Machine-learning estimates, not calculations

When Ge(Ga)-Gaᵢ in hexagonal gallium(III) nitride is calculated with ML-predicted HSE06 (remark: shallow levels aren't counted), the (0/2+) level's depth below the conduction band minimum is 0.3 eV.
When Be(Zr)-V(Zr) in monoclinic zirconium oxide is calculated with surrogate HSE06 (remark: shallow levels aren't counted), the (4-/2-) level's depth below the conduction band minimum is 2.99 eV.
We ran ML-predicted HSE06 on Ca replacing B adjacent to Zn replacing B in BN (F-43m, cubic) (remark: shallow levels aren't counted) and found that its (2-/-) level's depth below the conduction band minimum is 3.34 eV.
We ran estimated HSE06 on O(C)-Crᵢ in cubic C (carbon) (Fd-3m) (remark: shallow levels aren't counted) and found that its (-/0) level's depth below the conduction band minimum is 1.32 eV.
We ran ML-estimated HSE06 on Feᵢ-Mnᵢ in wurtzite aluminium nitride (remark: shallow levels aren't counted) and found that its (-/0) level's depth below the conduction band minimum is 0.14 eV.
When W(Hf)-Kᵢ in o-hafnium dioxide (Pca2₁) is calculated with surrogate HSE06 (remark: shallow levels aren't counted), the (+/2+) level's depth below the conduction band minimum is 2.73 eV.
We ran surrogate HSE06 on Te on O's site next to Y on In's site in InGaZnO4 (P2/m) (an ordered alloy) (remark: shallow levels aren't counted) and found that its (2+/4+) level's depth below the conduction band minimum is 2.54 eV.
When Ge(Si)-Feᵢ in zincblende Si₀.₅Ge₀.₅ (alloy in an ordered configuration) is calculated with surrogate HSE06 (remark: shallow levels aren't counted), the (0/+) level's depth below the conduction band minimum is 0.56 eV.
We ran estimated HSE06 on Mo(Al)-Se(O) in α-aluminium oxide (remark: shallow levels aren't counted) and found that its (-/0) level's depth below the conduction band minimum is 1.98 eV.
We ran ML-estimated HSE06 on Crᵢ-Hᵢ in β-trisilicon tetranitride (remark: shallow levels aren't counted) and found that its (-/0) level's depth below the conduction band minimum is 1.38 eV.
When a complex of Na incorporated on the C sublattice and vanadium incorporated on the Si sublattice in 4H-carborundum is calculated with ML-estimated HSE06 (remark: shallow levels aren't counted), the (+/2+) level's depth below the conduction band minimum is 2.4 eV.
We ran ML-predicted HSE06 on Sr(Ge)-Nᵢ in α-quartz germanium oxide (remark: shallow levels aren't counted) and found that its (0/+) level's depth below the conduction band minimum is 3.69 eV.
We ran ML-estimated HSE06 on As on O's site next to Zr on Ga's site in β-Ga2O3 (C2/m) (remark: shallow levels aren't counted) and found that its (2+/4+) level's depth below the conduction band minimum is 2.86 eV.
We ran estimated HSE06 on Be(Mg)-Nb(Mg) in cubic MgO (magnesia) (Fm-3m) (remark: shallow levels aren't counted) and found that its (0/+) level's depth below the conduction band minimum is 1.21 eV.
When Mo(Zn)-Hᵢ in cubic zinc(II) selenide is calculated with ML-estimated HSE06 (remark: shallow levels aren't counted), the (0/+) level's depth below the conduction band minimum is 0.84 eV.
When Zn(La)-Liᵢ in hexagonal lanthanum(III) oxide (P-3m1) is calculated with estimated HSE06 (remark: shallow levels aren't counted), the (2-/0) level's depth below the conduction band minimum is 0.68 eV.